Output of a DFT surrogate for known or invented materials (not calculations).

At the ML-r2SCAN+rVV10 level, (C8H14N2)Cl2 (space group P-1) shows a G of 6.5 GPa.
At the ML-DFT-r2SCAN level, Sc₃MoSi₃ (space group P2₁/c) shows a G of 78 GPa.
At the ML-DFT-r2SCAN level, WOsB₂ (space group P-6m2) shows an enthalpy of formation of -0.19 eV per atom.
At the ML-r2SCAN+rVV10 with HSE06 band edges level, the NbN (100)/TiS₃ monolayer contact (remark: this method failed a lab check) shows an n-type Schottky barrier of 0.08 eV.
According to an ML model of the study of a defect (r2SCAN, against HSE06's band edges), Mg on Ga's site in Y3Ga5O12 (space group Ia-3d) (remark: further charges may be stable) has a ΔHf of the defect at EF = E_VBM + Eg/2 in its most favorable growth limit of 0.13 eV.
According to ML-DFT-r2SCAN, the (001) face of AgZn₂Ga₃ (space group Fddd) has an E_vac − EF of 4.28 eV.
At the ML-DFT-r2SCAN level, the (212) surface of PtCu6 (space group P4/mmm) shows a r²SCAN ΔE_ads(H) of -0.51 eV.
At the ML-DFT-r2SCAN level, CaAc2B10O19 (space group C2) shows an effective hole mass of 9.0 m_e.
According to ML-DFT-r2SCAN, amorphous 65.2P₂O₅-26.1ZnO-8.7Ga₂O₃ (mol%) (remark: a learned potential made the glass) has a static relative permittivity εr of 5.52.
At the ML model of the study of adsorption in HSE06+D4 (starting from r2SCAN's structures) level, the (115) face of Ti₃Ta₇ (space group P-4m2) shows a HSE06+D4 adsorption energy of nitrogen of -3.46 eV.
At the ML-DFT-r2SCAN level, Y₃PtNi₂ (space group P-1) shows a compression modulus of 86 GPa.
According to ML-r2SCAN+U, with HSE06's ε∞, VWO5 (space group C2/m) has a static dielectric constant ε0 of 22.5.